# Predictions of a model fitted to DFT for known or invented materials (not simulated directly)

Q: What does ML-r2SCAN+rVV10 give for C₉H₆N₂O₅ (P1̄)?
A: The estimated E_g is 2.26 eV.

Q: What does ML-r²SCAN give for Ag₂Cu₂GeO₅ (Cc)?
A: The estimated E_g is 0.47 eV.

Task: estimate the ML-r²SCAN result for CaLa₂Co₃S₁₂ (P3m1).
Answer: estimated E_g 0.00 eV

Task: estimate the ML-r²SCAN result for La₂Pt₉In (Cmmm).
Answer: estimated E_g 0.00 eV